Neural-network predictions for known or invented materials (not simulated directly).

Crystal, Space group, Theory, Estimated band gap [eV]
ScNiAs, F-43m, ML-GW (G0W0@r2SCAN), 0.7
K3NaNi6Ir2S12, Cmcm, ML-DFT-HSE06, 1.7
Fr3In9Ge5S17, P-1, ML-DFT-HSE06, 2.0
In3GaCr8P12, P1, ML-DD-RSH-CAM with spin-orbit coupling, 0.7